Surrogate-model predictions

- c-silicon, vanadium in an interstitial position adjacent to an Ag substitutional: estimated HSE06 (remark: shallow levels aren't counted) acceptor ionization energy (0/-) 0.92 eV
- Hf0.5Zr0.5O2 in hafnia's polar orthorhombic form, with Hf and Zr in alternate (001) planes, nearest-neighbor pair of a Hf vacancy and S on the O site: ML-estimated HSE06 (remark: shallow levels aren't counted) -2/-4 thermodynamic level (from VBM) 3.28 eV
- HfO2 (Pca21), nearest-neighbor pair of tin substituting for hafnium and a C_O substitution: estimated HSE06 (remark: shallow levels aren't counted) +4/+2 level relative to the VBM 2.78 eV
- alpha-Al2O3 (R-3c), calcium substituting for aluminum beside a Be_Al substitution: ML-predicted HSE06 (remark: shallow levels aren't counted) thermodynamic +2/+1 level above the valence band 0.28 eV